Surrogate-model predictions

- monoclinic HfO2, nearest-neighbour configuration of the H_i defect and Sn on the Hf sublattice: surrogate HSE06 complex binding energy with E_F at mid-gap 0.1 eV